Estimates for ideal, clean interfaces

estimated r2SCAN+rVV10 gives the NbIr3 (111)/hexagonal MoS2 (0001) interface (remark: this method failed a lab check: work of separation) a work of separation (WoS) of 1.7 J/m2.
estimated r2SCAN+rVV10 predicts that the VTc (110)/ZnP2 (001) interface (remark: this method failed a lab check: work of separation) has a work of separation (WoS) of 2.3 J/m2.
estimated r2SCAN+rVV10 gives P63/mmc Mg(0001) on Fm-3m SrCl2(110) (remark: this method failed a lab check: work of separation) a work of separation (WoS) of 0.2 J/m2.
estimated r2SCAN+rVV10 gives the TiW (111) [bcc (111)]/CaGa4O7 (20-1) interface (remark: this method failed a lab check: work of separation) a work of separation (WoS) of 3.8 J/m2.
estimated r2SCAN+rVV10 gives the BaZnOS (010)/InP (100) interface a work of separation (WoS) of 0.5 J/m2.
estimated r2SCAN+rVV10 predicts that the PdCoO2 (01-12)/TiO2 (100) [P4_2/mnm] interface (remark: this method failed a lab check: work of separation) has a work of separation (WoS) of 0.7 J/m2.
estimated r2SCAN+rVV10 predicts that P6322 BaAl2O4(0001) on I-42d CuPN2(100) has a work of separation (WoS) of 2 J/m2.
estimated r2SCAN+rVV10 gives the Mg2SiO4 (100)/In4Sn3O12 (001) interface a work of separation (WoS) of 1.7 J/m2.
estimated r2SCAN+rVV10 predicts that the ZrTe3 (001)/V3B2 (110) interface has a work of separation (WoS) of 2.7 J/m2.
estimated r2SCAN+rVV10 predicts that C2/m Nb6C5(110) on R-3m NaN3(01-12) (remark: this method failed a lab check: work of separation) has a work of separation (WoS) of 1.1 J/m2.
estimated r2SCAN+rVV10 predicts that Fm-3m Cu(111) on F-43m SiC(100) (remark: this method failed a lab check: work of separation) has a work of separation (WoS) of 4.3 J/m2.
estimated r2SCAN+rVV10 gives the NbAs (101)/MgBe2N2 (0001) interface (remark: this method failed a lab check: work of separation) a work of separation (WoS) of 0.5 J/m2.